Estimates from a network trained on simulations for possibly hypothetical materials

We ran ML-r2SCAN with HSE06 band edges on Y_{Ba} in Ba₃Al₃Ge₂SbO₁₄ in P321, No. 150 (under the most favorable growth conditions for the defect) (remark: further charges may be stable) and found that its charge-state +1 formation energy (E_F at the VB maximum) is -2.13 eV.